According to ML-r2SCAN meta-GGA, the neutral N vacancy (VN) in AlYN₂ [Pna2₁] has a change of the net moment by a vacancy of 0.966 μB. According to ML-r2SCAN meta-GGA, SnGa₂BeP₄ [I4̄2m] has an elastic constant (C44) of 70.3 GPa. According to ML-r2SCAN+rVV10, the (001) surface of Ca4Sb2O [I4/mmm] has a filled surface states above valence top of 0.158 eV. According to ML-r2SCAN+U, MnV₃Sn₂P₆O₂₄ [R3] has an electron density of states mass of 15.1 m_e. At the ML-r2SCAN meta-GGA level, GaCa₂BiO₆ [R3] shows a size of hydrostatic d of 5.48 pC/N. At the ML-r2SCAN+rVV10 shifted to the HSE06 gap level, MgWSe₄ [Cmm2] shows an onset of direct absorption at 1 per μm of 1.45 eV. According to ML-r2SCAN meta-GGA, Ag₇PS₆ [P2₁3] has a Debye temperature of 196 K. At the ML-r2SCAN+U level, RuFeMn₂O₆ [R3] shows a highest phonon frequency of 654 cm-1. According to ML-r2SCAN meta-GGA, Ca7AlGa10Au7O34 [R3] has a predicted least direct gap slope with log volume of -1.81 eV. According to ML-r2SCAN meta-GGA, the neutral Si vacancy (VSi) in wurtz-stannite HgCu₂SiSe₄ (Si-rich) has a unrelaxed formation energy of 3.43 eV. According to ML-r2SCAN meta-GGA, RaCa₂N₂ [P2₁/c] (at 300 K) has a lattice thermal conductivity of 1.67 W/(m K). According to ML-r2SCAN meta-GGA, HfZrRh2As2 [R3m] has a largest shear thickness coupling k2 of 0.5 %. At the ML-r2SCAN+U shifted to the HSE06 gap level, GaVSc₂O₅ [Ima2] shows an onset of direct absorption at 10 per μm of 2.48 eV. At the ML-r2SCAN+rVV10 shifted to the HSE06 gap level, NaRbOsCl6 [P-31c] shows a refractive index at 589 nm (along c) of 1.84. At the ML-r2SCAN meta-GGA level, Pd₂BaSi₂ [I4/mmm] shows an interband ε2 (1.25 eV) of 16.7. At the ML-r2SCAN meta-GGA level, MgAu3Ag6 [R-3m] shows an interband ε2 (0.5 eV) of 94.